Formula & Method & Smallest cross-interface atomic separation [Å] \\
\hline
R-3m KLuS2(10-14) on Fm-3m Pb(100) & ML-r²SCAN+rVV10 & 3.0 \\
Fm-3m BaO(100) on Pnma Sb2S3(100), fit 2 & ML-r²SCAN+rVV10 & 2.7 \\
P4/nmm SrHBr(001) on P63/mmc WSe2(0001) & ML-r²SCAN+rVV10 & 3.6 \\
cubic ScPdSb(110)/cubic nickel monoaluminide (110) stack & ML-r²SCAN+rVV10 & 2.5 \\